Predictions of a model fitted to DFT for possibly hypothetical materials

With ML-r2SCAN+rVV10 with HSE06 band edges, we obtain for Cmcm Nb2B3(010)/F-43m InSb(110) (remark: this method failed a lab check) an electron barrier height of -0.11 eV.